| Formula | Symmetry | System | Method | Remark | Result |
|---|---|---|---|---|---|
| β-Ga2O3/β-AlGa0.75In0.25O3 heterostructure, strained to β-Al0.25In0.5Ga1.25O3 (001) | - | - | an ML model of a dielectric-dependent hybrid + SOC | this method failed a lab check | hole barrier from the first layer into the second 0.18 eV |
| CdTe (cadmium(II) telluride) | F-43m, No. 216 | temperature: 300 | ML-r²SCAN+rVV10 | - | mean lattice thermal conductivity with one isotope of each element at 300 K by the Boltzmann equation in r2SCAN 5.6 W/(m K) |
| Si6As27Se67 glass (at.%) | - | - | an ML model of a learned potential | - | density 4.01 g/cm³ |
| eulytite-type Bi4Ge3O12 (100)/tetragonal InGaSb2 (001) [zincblende (100)] interface | - | - | ML-r²SCAN+rVV10 with HSE06 band edges | - | valence offset (film less substrate) -3.08 eV |
| Ca3Al2Si3O12 | Ia-3d | Co on Al's site, in the growth that favours it most | ML-r²SCAN with HSE06 band edges | further charges may be stable | formation energy with Fermi level in mid gap 0.28 eV |
| AgGa2O4H | Pmn21, No. 31 | Cu atom occupying a Ga lattice site | an ML model of the study of a defect (r²SCAN+rVV10, against HSE06's band edges) | further charges may be stable | defect's formation energy in mid-gap, under the growth that favours it 0.69 eV |
| 1L GaS/CoSi2 (110) interface | - | - | ML-r²SCAN+rVV10 with HSE06 band edges | this method failed a lab check | electron barrier 0.76 eV |
| Ag3BeBa2Se4 | P-4m2, No. 115 | - | ML-r²SCAN+rVV10 | - | plasma frequency 2.54 eV |
| Bi2PbO5 | Pnma, No. 62 | - | ML-HSE | - | electronic permittivity 5.90 |
| Al0.375Ga0.625As0.6875Sb0.3125/Ga0.9375Al0.0625Sb heterostructure, strained to GaSb (001) | - | - | ML-HSE06 + SOC | this method failed a lab check | electron barrier from the first layer into the second 0.28 eV |
| Sc (scandium) | P63/mmc, No. 194 | isolated Ir impurity | ML-r²SCAN | - | heat of solution from its element -1.42 eV |
| (Al2O3)0.562(TiO2)0.25(SiO2)0.188 glass | - | - | ML-r²SCAN | a learned potential made the glass | static dielectric constant 9.8 |
| Ba3S2O7 | Amm2, No. 38 | - | ML-r²SCAN+U | - | shear modulus 20.7 GPa |
| AlBeZnLiS4 | I-4, No. 82 | - | ML-r²SCAN+rVV10 | - | mean electron mass 0.42 electron masses |
| Ga2Ca5As6 | Pbam, No. 55 | Te atom occupying an As lattice site, in the growth that favours it most | ML-r²SCAN with HSE06 band edges | further charges may be stable | formation energy with Fermi level in mid gap 0.99 eV |
| RaNb2O6 | Pbam | (100) surface | ML-r²SCAN+rVV10 | - | ionization potential 6.00 eV |
| CaAg on Si(001) | - | - | ML-r²SCAN with HSE06 band edges | this method failed a lab check | electron barrier 0.17 eV |
| AgLiO3 | P-1 | - | ML-r²SCAN+rVV10 | - | estimated band gap 0.69 eV |
| AgRbH2Cl4 | I222, No. 23 | vacant Rb site | ML-r²SCAN+rVV10 with HSE06 band edges | further charges may be stable | transition level above valence band (0/-1) 1.41 eV |
| TaPr2AsO8 | P21/c, No. 14 | at 300 K | ML-r²SCAN | - | isotopically pure lattice thermal conductivity 3.16 W/(m K) |
| cubic Mg2Sn (111)/trigonal CaMg2Sb2 (0001) interface | - | - | ML-r²SCAN+rVV10 with HSE06 band edges | - | valence offset (film less substrate) 0.54 eV |
| Ba(PF6)Cl | R3m | - | ML-r²SCAN | - | hole mass 10.3 m_e |
| HgRb2O2 | I4/mmm, No. 139 | B atom occupying an O lattice site | ML-HSE | further charges may be stable | transition level above valence band (0/-1) 3.09 eV |
| As31Sb13Te56 glass (at.%) | - | - | ML-r²SCAN+D3 | a learned potential made the glass | estimated gap without tail states 0.97 eV |
| pekovite (SrSi2B2O8) | - | (100) surface | ML-r²SCAN | - | ionization potential 7.08 eV |
| BeGeS2 | I-42d, No. 122 | - | ML-r²SCAN | - | electronic permittivity 8.1 |
| AuTb10BaO8F20 | P-1, No. 2 | - | ML-r²SCAN | 4f levels left out | estimated band gap 1.14 eV |
| Pt2RhFe | C2/m, No. 12 | (001) surface | ML-RPBE | - | adsorption energy of H by RPBE -0.24 eV |
| Ga | P63/mmc | dilute As solute | ML-r²SCAN | - | heat of solution from its element 0.44 eV |
| Ga4SrSi | P6/mmm, No. 191 | (11-22) surface | ML-r²SCAN | - | work function 3.77 eV |
| Be2TeO | I-42d, No. 122 | interstitial Br atom, in the growth that favours it most | ML-r²SCAN with HSE06 band edges | further charges may be stable | formation energy with Fermi level in mid gap 5.81 eV |
| In2PtSe5 | C2/c, No. 15 | - | ML-r²SCAN | - | static permittivity 18.6 |